Estimates, from a fitted model

The room-temperature ML-estimated fundamental band gap of PNb(SeO4)2 [P21/c] is 3.53 eV.
The room-temperature ML-estimated fundamental band gap of ZnGa2SSe3 is 2.79 eV.